1. ordered Cd0.8Zn0.2S in P63mc, hexagonal: ML-r²SCAN direction-averaged coefficient of linear thermal expansion (CLTE) at 300 K 4.9 ppm/°C
2. Mn(H2PO4)2·2H2O in P21/c, monoclinic: ML-r2SCAN+U+rVV10 shear modulus G 21.5 GPa